Calculated results with some random noise added

A defect pair of hafnium replacing aluminum and an oxygen interstitial (Hf_Al–Oᵢ) in sapphire (aluminum oxide) was studied in approximate HSE (remark: the host may rearrange around Hf_Al–O_i(-2); the host may rearrange around Hf_Al–O_i(-3); at or just beyond a band edge in HSE06), where its transition level below conduction band (-2/-3) equals -0.21 eV. Within approximate HSE, a defect pair of an oxygen interstitial and an oxygen interstitial (Oᵢ–Oᵢ) in monoclinic hafnia (remark: O_i–O_i(-4) may not be converged) is found to have a binding energy (positive if they attract) (Fermi level at the conduction band's bottom) of -0.83 eV. B on C's site next to a vacancy of Si in 3C-SiC in F-43m was studied in approximate HSE (remark: B_C–v_Si(+1) can rearrange into a lower defect; v_Si can rearrange into a lower defect), where its binding energy (positive if they attract) (B_C(+1) + v_Si(0) → B_C–v_Si(+1)) equals 1.62 eV. Within approximate HSE, a defect pair of scandium replacing aluminum and zirconium replacing aluminum (Sc_Al–Zr_Al) in wurtzite aluminum nitride in P6₃mc is found to have a binding energy (positive if they attract) (between neutral defects) of -0.27 eV. Se on Si's site next to a vacancy of Si in diamond cubic Si in Fd-3m was studied in approximate HSE, where its transition level above valence band (+1/0) equals 1.15 eV. A defect pair of magnesium replacing zirconium and magnesium replacing zirconium (Mg_Zr–Mg_Zr) in monoclinic zirconium dioxide in P2₁/c was studied in approximate HSE (remark: the host may rearrange around Mg_Zr–Mg_Zr(-1)), where its binding energy (positive if they attract) (Mg_Zr(-1) + Mg_Zr(0) → Mg_Zr–Mg_Zr(-1)) equals 1.16 eV. A defect pair of boron replacing magnesium and a vacant magnesium site (B_Mg–Va_Mg) in magnesia (MgO) in Fm3̄m was studied in approximate HSE, where its binding energy (positive if they attract) (B_Mg(+1) + v_Mg(+1) → B_Mg–v_Mg(+2)) equals 0.55 eV. Within approximate HSE, a defect pair of aluminum replacing hafnium and fluorine replacing oxygen (Al_Hf–F_O) in ordered Hf₀.₅Zr₀.₅O₂ in Pc (ordered alloy phase) is found to have a binding energy (positive if they attract) (Al_Hf(-1) + F_O(0) → Al_Hf–F_O(-1)) of 0.5 eV. Within approximate HSE, a defect pair of nitrogen replacing oxygen and silicon replacing indium (N_O–Si_In) in bixbyite indium(III) oxide (remark: N_O–Si_In(+5) has rearranged away from the named sites; N_O–Si_In(+5) may not be converged; the host may rearrange around N_O–Si_In(+5)) is found to have a binding energy (positive if they attract) (N_O(+4) + Si_In(+1) → N_O–Si_In(+5)) of -0.03 eV. Within approximate HSE, a defect pair of germanium replacing gallium and sulfur replacing oxygen (Ge_Ga–S_O) in beta-gallium(III) oxide in C2/m is found to have a binding energy (positive if they attract) (Ge_Ga(+1) + S_O(+2) → Ge_Ga–S_O(+3)) of -0.95 eV. A defect pair of boron replacing gallium and lithium replacing gallium (B_Ga–Li_Ga) in α-gallium(III) nitride was studied in approximate HSE, where its binding energy (positive if they attract) (Fermi level at mid-gap) equals -0.29 eV.